ML-r2SCAN+rVV10 gives ordered Cd₀.₂Zn₀.₈Se₀.₈S₀.₂ in #44 an effective mass of electrons of 0.141 m_0.